Output of a DFT surrogate for known or invented materials (not first-principles results).

When orthorhombic LiNb3O6(TeO3)2 (space group Pbcm) is calculated with ML-DFT (r2SCAN), the effective mass of electrons is 1.92 m₀. When orthorhombic AgSc(SO3)2 (space group Pnma) is calculated with ML-DFT (r2SCAN), the effective mass of electrons is 2.8 m₀. When monoclinic ordered SnSiSe3 (space group P21/c) is calculated with ML-r2SCAN+rVV10, the effective mass of electrons is 0.63 m₀. We ran ML-r2SCAN+rVV10 on NH4BaF3 (space group P21/c) and found that its effective mass of electrons is 0.52 m₀.